Surrogate-model predictions

With ML-predicted HSE06, we obtain for Ni at a Hf site next to W at a Hf site in polar orthorhombic HfO2 (remark: shallow levels aren't counted) a distance of the -6/-7 level below the conduction band of 0.43 eV.

With ML-estimated HSE06, we obtain for Nb on Al's site next to O on N's site in wurtzite AlN a binding energy when E_F lies at the conduction band's bottom of 1.55 eV.

Calculations on the F_i-N_i complex in 4H-SiC in P63mc with ML-predicted HSE06 (remark: shallow levels aren't counted) yield a E(0/-1) − E_VBM of 2.01 eV.

Calculations on Al substituting for In next to Br on the O site in bixbyite In2O3 with ML-HSE06 yield a binding energy associated with Al_In(0) + Br_O(+1) → Al_In–Br_O(+1) of 0.45 eV.

With estimated r2SCAN, we obtain for the -1 state of F(i) in TiO2 (anatase) a hopping barrier for long-range diffusion of 0.61 eV.

With ML-estimated HSE06, we obtain for Lu on Si's site next to Mg on Hf's site in zircon-type HfSiO4 (remark: shallow levels aren't counted) a -2/-3 charge-state transition energy above the VBM of 2.4 eV.

With estimated HSE06, we obtain for Ge on Zn's site next to interstitial K in wurtzite ZnO (remark: shallow levels aren't counted) a distance of the +2/+1 level below the conduction band of 0.64 eV.

Calculations on the Ga_W substitutional defect with Y substituting for W as its nearest neighbour in bulk 2H-WS2 with ML-estimated HSE06 yield an energy lowering upon pairing, Ga_W(-1) + Y_W(0) → Ga_W–Y_W(-1) of 0.7 eV.